Estimates for ideal, clean interfaces

With ML-predicted r2SCAN+rVV10, we obtain for Sb (0001) on a scheelite-type PbWO4 (001) substrate (remark: this method failed a lab check: a work of adhesion's change between two substrates) an interfacial work of separation of 0.31 J/m2.
With ML-predicted r2SCAN+rVV10, we obtain for V (110) on an YB-terminated aluminium diboride-type YB2 (11−21) substrate (remark: this method has passed no lab check, and failed one on pairs that react) an interfacial work of separation of 4.31 J/m2.
With ML-predicted r2SCAN+rVV10, we obtain for Cmcm ZrSi2 (021) covered by Pm-3m RuAl (100) an interfacial work of separation of 5.66 J/m2.
With ML-predicted r2SCAN+rVV10, we obtain for P4mm PbTiO3 (100) covered by F-43m TiCoSb (110) an interfacial work of separation of 1.73 J/m2.
With ML-predicted r2SCAN+rVV10, we obtain for I4/m Ti5Te4 (110) covered by I4/mcm Zr2Ni (211) an interfacial work of separation of 1.91 J/m2.
Calculations on Fm-3m KCl (100) covered by R-3m B6O (10-11) with ML-predicted r2SCAN+rVV10 yield an interfacial work of separation of 0.64 J/m2.
Calculations on P63/mmc Nb2AlC (0001) covered by Pnma NiSi (001) with ML-predicted r2SCAN+rVV10 yield an interfacial work of separation of 4.41 J/m2.
Calculations on P6/mmm YSi2 (10-11) covered by Im-3m K (100) with ML-predicted r2SCAN+rVV10 yield an interfacial work of separation of 0.73 J/m2.
Calculations on P-3m1 AgScSe2 (10-10) covered by R-3m PdCoO2 (01-12) with ML-predicted r2SCAN+rVV10 (remark: this method failed a lab check: work of separation) yield an interfacial work of separation of 1.22 J/m2.
Calculations on R-3 ScCl3(0001) on Fm-3m PbTe(100) with ML-predicted r2SCAN+rVV10 yield an interfacial work of separation of 0.21 J/m2.
Calculations on Hf (0001) on a SiC (10−10) (4H type) substrate with ML-predicted r2SCAN+rVV10 (remark: this method failed its lab check) yield an interfacial work of separation of 4.21 J/m2.
Calculations on Ibam SiS2 (100) covered by Cmcm ZrSi (001) with ML-predicted r2SCAN+rVV10 (remark: this method failed a lab check: work of separation) yield an interfacial work of separation of 0.94 J/m2.